* K/β-Ga2O3(010) stack: ML-r²SCAN with HSE06 band edges (remark: this method failed a lab check) n-type Schottky barrier 0.35 eV
* amorphous HfO2–B2O3 (85.7 mol% HfO2, 14.3 mol% B2O3): ML-r²SCAN+rVV10 (remark: a learned potential made the glass) mass density (ρ) 8.05 g/cm3
* CsHgBSe3 [P21/c], (11-2) surface: ML-r2SCAN meta-GGA VBM depth below vacuum 4.93 eV
* amorphous As27Si8Te50Se15: an ML model of a learned potential mass density (ρ) 4.89 g/cm3
* GdAl4 [Imma]: ML-PBEsol + SOC electron-phonon resistivity at 300 K 30.0 μΩ cm
* Hf3Te6O [Cmc21]: ML-r2SCAN meta-GGA bulk modulus B 25.9 GPa
* titanium sesquisulfide (Ti2S3) [R-3c]: ML-r²SCAN+rVV10 heat of formation -1.61 eV atom⁻¹
* Na2MgS2 [Ibam]: ML-r2SCAN meta-GGA optical dielectric constant calculated with r2SCAN 3.46
* SrLa5Cr8Fe2O24 [P-4m2]: ML-r2SCAN meta-GGA bulk modulus B 201 GPa
* Ge3TiO8 [Pmmm]: ML-HSE06 hybrid DFT estimated band gap 3.42 eV
* AgGaGeTe4 [I-4]: ML-r2SCAN meta-GGA estimated band gap 0.80 eV
* Ga2S3 [Cc], Mg on Ga's site: ML-r²SCAN with HSE06 band edges (remark: further charges may be stable) (0/-) charge transition level above the VBM 0.81 eV